Estimates, from a fitted model

ML-estimated Young modulus [GPa]:
intermetallic ScV<sub>2</sub> | 68
Cu10Hf7 | 140
intermetallic Ir<sub>3</sub>Sn | 260
Al0.8B0.316Co6.004W0.88 | 250
Ti0.6Ga0.4 | 180
cerium neodymium oxide (Ce<sub>0.9</sub>Nd<sub>0.1</sub>O<sub>1.875</sub>) | 210
intermetallic Nb<sub>1.1</sub>Mn<sub>1.9</sub> | 220
tantalum tin carbide (Ta<sub>2</sub>SnC) | 220